Estimated by a model fitted to DFT

Within estimated HSE, Ga on O's site next to Re on Al's site in theta-Al2O3 [C2/m] (remark: shallow levels aren't counted) is found to have a (+3/+2) charge transition level above the VBM of 1.83 eV.
Na on Ga's site next to interstitial Li in wurtzite GaN [P63mc] was studied in ML-predicted HSE (remark: shallow levels aren't counted), where its (+1/0) charge transition level above the VBM equals 0.21 eV.
Within ML-predicted HSE, interstitial Hf next to interstitial O in monoclinic HfO2 [P21/c] (remark: shallow levels aren't counted) is found to have a (+2/+1) charge transition level above the VBM of 4.03 eV.